Surrogate-model predictions

Formula	Symmetry	System	Method	Remark	Result
zinc-blende SiGe	F-43m	Mg at a Ge site next to Sn replacing a Ge atom, an ordered alloy	surrogate HSE06	-	charge-conserving binding energy for Mg_Ge(0) + Sn_Ge(0) → Mg_Ge–Sn_Ge(0) 0.24 eV
B4 ZnO	-	Al_Zn-C_Zn complex	surrogate HSE06	-	complex binding energy, Al_Zn(+1) + C_Zn(0) → Al_Zn–C_Zn(+1) 0.27 eV
4H-SiC	-	titanium in place of one silicon atom next to a Cl_i interstitial	ML-predicted HSE06	-	binding energy (positive if they attract) (Fermi level at the conduction band's bottom) 0.74 eV
monoclinic HfO2	-	In on Hf's site next to Nb on Hf's site	ML-predicted HSE06	-	energy lowering upon pairing, In_Hf(0) + Nb_Hf(+1) → In_Hf–Nb_Hf(+1) 0.12 eV
monoclinic ZrO2	-	substitutional Cl on the O site with Se occupying one O site as its nearest neighbour	estimated HSE06	shallow levels aren't counted	CBM-referenced depth of ε(+1/0) 0.41 eV
cubic BN	-	substitutional C on the N sublattice paired with Ti on the B site	ML-predicted HSE06	-	neutral binding energy 3.87 eV
zinc-blende AlAs	F-43m	Si_Al substitutional defect as a nearest neighbour of a single Ga atom replacing As	ML-estimated HSE06	shallow levels aren't counted	transition level above valence band (+1/0) 0.38 eV
TaC	Fm-3m	Pt_Ta-V_Ta pair, rock-salt	estimated r2SCAN	-	long-range migration barrier 4.41 eV